Estimated by a model fitted to DFT

Cmcm ZrGe2(010) on R-3m Bi2Te2Se(0001) was studied in ML-estimated r2SCAN+rVV10 (remark: this method failed a lab check: work of separation), where its work of separation W_sep equals 1.05 J/m². the Ag2SiS3(001)/HgCdO2(100) interface was studied in ML-estimated r2SCAN+rVV10, where its work of separation W_sep equals 0.6 J/m². Within ML-estimated r2SCAN+rVV10, the Rb2S(111)/Si2N2O(100) interface is found to have a work of separation W_sep of 0.8 J/m². the Ti5Si3(10-10)/KAlF4(001) interface was studied in ML-estimated r2SCAN+rVV10 (remark: this method failed a lab check: work of separation), where its work of separation W_sep equals 0.25 J/m². Within ML-estimated r2SCAN+rVV10, Pt3Sn(111) on a SnO2(110) substrate (remark: this method failed a lab check: a work of adhesion's change between two substrates) is found to have a work of separation W_sep of 1.39 J/m². the Bi(0001)/Al5C3N(0001) interface was studied in ML-estimated r2SCAN+rVV10 (remark: this method failed a lab check: work of separation), where its work of separation W_sep equals 0.44 J/m². the In(101)/CsICl2(12-32) interface was studied in ML-estimated r2SCAN+rVV10 (remark: this method failed a lab check: work of separation), where its work of separation W_sep equals 0.25 J/m². Within ML-estimated r2SCAN+rVV10, the LaPb3(110)/W5Si3(110) interface is found to have a work of separation W_sep of 2.37 J/m². Pmmm KAuO2(010) on F-43m TiNiSn(110) was studied in ML-estimated r2SCAN+rVV10, where its work of separation W_sep equals 0.35 J/m². Within ML-estimated r2SCAN+rVV10, the NiSi2(111)/Al(111) interface is found to have a work of separation W_sep of 1.8 J/m². Within ML-estimated r2SCAN+rVV10, NiAl(110) on MoN(0001) (δ-MoN structure) (remark: this method has passed no lab check, and failed one on pairs that react) is found to have a work of separation W_sep of 2.89 J/m². Within ML-estimated r2SCAN+rVV10, the AlGaN2(100) [wurtzite (11-20)]/LaGaO3(001) interface is found to have a work of separation W_sep of 2.24 J/m². P6/mmm La10Si8O3(10-10) on P-6m2 MoP(10-10) was studied in ML-estimated r2SCAN+rVV10, where its work of separation W_sep equals 2.32 J/m². the YMg(100)/ZrB2(11-20) interface was studied in ML-estimated r2SCAN+rVV10, where its work of separation W_sep equals 3.43 J/m². Within ML-estimated r2SCAN+rVV10, the PtSi(101)/Hf3Al3C5(0001) interface is found to have a work of separation W_sep of 3.25 J/m². the Fe2O3(10-11)/Rb2PtCl6(100) interface was studied in ML-estimated r2SCAN+rVV10, where its work of separation W_sep equals 0.29 J/m². R-3 TiNb3O6(10-11) on Pm-3m PbTiO3(110) was studied in ML-estimated r2SCAN+rVV10, where its work of separation W_sep equals 1.78 J/m². Within ML-estimated r2SCAN+rVV10, Bi(0001) on a Mo2B(101) substrate (remark: this method has passed no lab check, and failed one on pairs that react) is found to have a work of separation W_sep of 1.89 J/m². Fm-3m Pt(100) on Cmcm NbB(111) was studied in ML-estimated r2SCAN+rVV10, where its work of separation W_sep equals 5.67 J/m². Within ML-estimated r2SCAN+rVV10, the Pd3Sn(110)/ThRh3(100) interface is found to have a work of separation W_sep of 3.82 J/m². Within ML-estimated r2SCAN+rVV10, the MoB(001)/BeO2H2(001) interface (remark: this method failed a lab check: work of separation) is found to have a work of separation W_sep of 0.84 J/m². CuPd(110) on a MoO2(−101) substrate was studied in ML-estimated r2SCAN+rVV10 (remark: this method has passed no lab check, and failed one on pairs that react), where its work of separation W_sep equals 1.2 J/m². Within ML-estimated r2SCAN+rVV10, the YIr2(111)/hexagonal GaN(0001)B interface (remark: this method failed a lab check: work of separation) is found to have a work of separation W_sep of 4.56 J/m². the V3Sb(110)/Mo5Ge3(110) interface was studied in ML-estimated r2SCAN+rVV10, where its work of separation W_sep equals 5.34 J/m².